Estimates, from a fitted model

# ML-estimated high-frequency permittivity; ML-estimated Debye θ [K]; ML-estimated volume per atom [Å³]; ML-estimated polycrystalline Young's modulus [GPa]; ML-estimated bandgap [eV]
Zn₂Mg₂KF₉ is 1.96 433 12.4 90 8.39
Co1.94Fe0.06AsHO5 [Pnnm] is 3.17 386 11.8 86 3.21
RbAl(MoO4)2 is 3.11 310 16.7 53 4.13
PbCl3.96Br0.04 is 3.89 124 31 13.9 2.63
NiS₁.₅Se₀.₅ is 11.1 375 16.0 130 0.34
Li3Nb5Sn5O22 is 4.79 431 12.2 136 3.39
Cs₀.₂₆Li₀.₇₄F is 1.95 331 14.0 46.7 10.77
Fe₁₂Zn₂Sr₂O₂₂ is 5.2 520 11.1 169 1.81
IrI4 is 7.2 115 35 25.4 1.29
BiSSbSe₂ is 18.0 185 27 47.2 0.71
InS2 [P21/c] is 7.2 247 22 60 1.98
Li₁.₉₉Te₀.₉S₀.₁ is 4.61 292 22 47.3 3.06
C₀.₂₅N₀.₇₅ is 3.30 287 12.4 19.4 3.95
Rb₀.₉₅K₀.₀₅I is 2.62 109 49 12.9 5.82
SnV₄S₈ is 12.7 350 18.1 96 0.24
RbGa(SeO4)2 is 2.81 292 15.1 52 4.59